{"formula": "BeZrTe", "sg": "P-3m1", "xc": "ML-HSE06", "predicted energy gap [eV]": 0.0}
{"formula": "SnGeSi2", "sg": "I-42d", "xc": "ML-HSE06", "predicted energy gap [eV]": 1.0}
{"formula": "Sr3Ga2O5Cl2", "sg": "Cmc21", "xc": "ML-HSE06", "predicted energy gap [eV]": 4.8}
{"formula": "Cl₂Cs₈O₄Rb₉", "sg": "Pm", "xc": "ML-HSE06", "predicted energy gap [eV]": 0.0}
{"formula": "Cu₄O₅W", "sg": "Pma2", "xc": "ML-HSE06", "predicted energy gap [eV]": 1.8}
{"formula": "CaNiPt₄", "sg": "Cmmm", "xc": "ML-HSE06", "predicted energy gap [eV]": 0.0}
{"formula": "Ba2HfTiTe6", "sg": "R-3m", "xc": "ML-HSE06", "predicted energy gap [eV]": 0.0}
{"formula": "H₉Ir₂Li₃", "sg": "P6₃/mmc", "xc": "ML-G0W0 with spin-orbit coupling", "predicted energy gap [eV]": 3.7}
{"formula": "MgN₂SrZn", "sg": "C2/m", "xc": "ML-HSE06", "predicted energy gap [eV]": 2.1}
{"formula": "HISnU", "sg": "R3m", "xc": "ML-HSE06", "predicted energy gap [eV]": 0.5}
{"formula": "AsB₂O₆Tb", "sg": "C2/c", "xc": "ML-HSE06", "remark": "4f levels left out", "predicted energy gap [eV]": 5.5}
{"formula": "Sr3In2Ge3O12", "sg": "Ia-3d", "xc": "ML-HSE06", "predicted energy gap [eV]": 4.4}
{"formula": "BaFKS", "sg": "P4/nmm", "xc": "ML-GW (G0W0 from r²SCAN)", "predicted energy gap [eV]": 5.0}
{"formula": "Cu3F8", "sg": "Pm-3m", "xc": "ML-HSE06", "predicted energy gap [eV]": 0.3}
{"formula": "C₄H₇CdIN₂OS₂", "sg": "P2₁/c", "xc": "ML-HSE06", "predicted energy gap [eV]": 4.5}
{"formula": "CuGa5Se8", "sg": "P-42m", "xc": "ML-HSE06", "predicted energy gap [eV]": 1.5}
{"formula": "K2CdSnPoS3", "sg": "Pca21", "xc": "ML-HSE06", "predicted energy gap [eV]": 1.9}
{"formula": "C₂SbV₄Zn", "sg": "P6̄m2", "xc": "ML-HSE06", "predicted energy gap [eV]": 0.0}
{"formula": "Cs3Na3CdCl8", "sg": "R-3m", "xc": "ML-HSE06", "predicted energy gap [eV]": 5.4}
{"formula": "ordered Rb₀.₇₅Na₀.₂₅Pb", "sg": "Cmcm", "xc": "ML-HSE06", "predicted energy gap [eV]": 0.6}
{"formula": "thorium tellurite", "sg": "P2₁/c", "xc": "ML-HSE06", "predicted energy gap [eV]": 5.0}
{"formula": "C₂₂H₂₈I₄P₄O₂PtSe₂", "sg": "P1̄", "xc": "ML-HSE06", "predicted energy gap [eV]": 2.9}
{"formula": "Sr2HfTcO6", "sg": "P21/c", "xc": "ML-HSE06", "predicted energy gap [eV]": 2.8}
{"formula": "Ba₂F₅NTe", "sg": "Cmc2₁", "xc": "ML-DD-RSH-CAM with spin-orbit coupling", "predicted energy gap [eV]": 6.7}
{"formula": "GeNiO₂", "sg": "P2₁/c", "xc": "ML-GW (G0W0 from r²SCAN)", "predicted energy gap [eV]": 2.8}
{"formula": "LuMgSiPS6", "sg": "R3", "xc": "ML-DD-RSH-CAM with spin-orbit coupling", "predicted energy gap [eV]": 3.7}
{"formula": "AsRbU", "sg": "P4/nmm", "xc": "ML-HSE06", "predicted energy gap [eV]": 0.0}
{"formula": "ClH₁₅N₂OSe₁₉", "sg": "P1̄", "xc": "ML-HSE06", "predicted energy gap [eV]": 2.3}
{"formula": "C₂₀H₂₀CdBi₂O₈", "sg": "P1̄", "xc": "ML-HSE06", "predicted energy gap [eV]": 4.2}
{"formula": "CrF₆Rb₂Sc", "sg": "P2₁/c", "xc": "ML-HSE06", "predicted energy gap [eV]": 2.9}
{"formula": "ordered SnTe₀.₇₅S₀.₂₅", "sg": "R3̄m", "xc": "ML-HSE06", "predicted energy gap [eV]": 0.0}
{"formula": "In₂S₆Se₃Zn₆", "sg": "P1", "xc": "ML-HSE06", "predicted energy gap [eV]": 2.5}